# Surrogate-model predictions for possibly hypothetical materials (not calculations)

Q: What does ML-r2SCAN meta-GGA give for MgPdO$_3$ (Cmcm) (temperature: 300)?
A: The isotopically pure average lattice thermal conductivity at 300 K (r2SCAN, BTE) is 13.6 W m⁻¹ K⁻¹.

Q: What does ML-r2SCAN meta-GGA give for thallium in aluminum at 800 K?
A: The segregation free energy at grain boundaries (ΔF$_{seg}$) is -0.74 eV.

Task: estimate the ML-r2SCAN+rVV10, averaged at 300 K result for SrSi(BO$_3$)$_2$ (R$\bar{3}$).
Answer: mean hole effective mass m$_h$* 3.4 mₑ

Q: What does ML-HSE06 hybrid DFT give for C2H3RbN10O3 (P2/m)?
A: The predicted E$_{gap}$ is 4.23 eV.